Estimated by a model fitted to DFT

m-HfO2, Sn on Hf's site next to interstitial Cr
functional: ML-estimated HSE06
remark: shallow levels aren't counted
location of ε(0/-1) above the valence band edge: 4.39 eV